{"compound": "monoclinic Mg₃Ir₂", "space_group": "C2/c, No. 15", "method": "ML-r²SCAN+rVV10", "energy of formation [eV/atom]": -0.28}
{"compound": "orthorhombic RbCdYWO₆", "space_group": "F222, No. 22", "method": "ML-HSE06", "estimated band gap [eV]": 4.51}
{"compound": "monoclinic Y(SH)S", "space_group": "P2₁/m, No. 11", "method": "ML-r²SCAN+rVV10", "energy of formation [eV/atom]": -1.59}
{"compound": "tetragonal SrNi₃S₄", "space_group": "I4/mmm, No. 139", "method": "ML-r²SCAN+U", "shear modulus [GPa]": 31.4}
{"compound": "Zr–Ti–Al glass (52 at.% Zr, 31 at.% Ti and 17 at.% Al)", "method": "ML-r2SCAN", "remark": "a learned potential made the glass; the modulus is about 15% above a fully relaxed glass's", "Young's modulus [GPa]": 84}
{"compound": "erbium/4H-SiC(0001̄)", "method": "ML-r²SCAN with HSE06 band edges", "remark": "this method failed a lab check; 4f levels left out", "electron barrier [eV]": 2.17}
{"compound": "crystalline ScTiN2 on amorphous ZrO2 with 4.5 O/nm² between them", "method": "ML-r2SCAN", "remark": "a learned potential made the glass", "unrelaxed work of separation [J/m²]": 5.08}
{"compound": "monoclinic strontium diarsenate (Sr₂As₂O₇)", "space_group": "C2/m, No. 12", "method": "ML-r2SCAN", "bulk modulus [GPa]": 75}
{"compound": "amorphous Al-Si-Hf-O-N (cation ratio Al:Si:Hf = 66:28:6, N/(N+O) = 0.47)", "method": "ML-r²SCAN+rVV10", "remark": "a learned potential made the glass", "formation energy [eV/atom]": -2.24}
{"compound": "rhombohedral U₂CrCl", "space_group": "R3̄m, No. 166", "method": "ML-r²SCAN+rVV10", "energy of formation [eV/atom]": -0.49}
{"compound": "monoclinic potassium digermanate (K₂Ge₂O₅)", "space_group": "P2₁/c, No. 14", "system": "(001)-oriented surface", "method": "ML-r2SCAN", "ionization energy [eV]": 4.94}
{"compound": "Co2Si3", "space_group": "P-3m1", "method": "ML-r2SCAN", "phonon-limited resistivity at 300 K [μΩ cm]": 11.9}